Estimates, from a fitted model

Columns: ML-estimated bandgap [electronvolts]; ML-estimated Debye temperature [K]; ML-estimated linear coefficient of thermal expansion [10⁻⁶ K⁻¹]
Cs2SnBr1.1Cl4.9: 4.15 128 39.7
Cu0.18Zr0.05Hf0.95Se2: 0.75 214 9.9
GaTa3N3Br9: 2.12 142 20.4
SnSe0.17S0.83: 1.03 217 15.8
CaDy2Te0.08S3.92 [I-43d, cubic]: 2.72 291 11.7
Sc2Co2Se2O3: 1.39 318 11.4
CuSbPbSe2.06S0.94 [Pmn21]: 1.01 182 13.4
O8S2Sn: 5.01 356 14.7
TiBr0.9Cl0.1O: 1.92 252 15.6
RbCu2O2: 1.90 243 19.1
RuSi4: 0.65 577 8.2
Sm(AgS)3: 1.77 205 13.9
Cs3K(MoO4)2: 4.68 201 32.5
Zn0.07Ga0.95Sb0.93Se0.05: 0.76 265 7.1
AgGaSiO4 [Fdd2]: 3.90 331 5.5
Co0.98Ti0.02O2H0.24: 1.25 447 11.1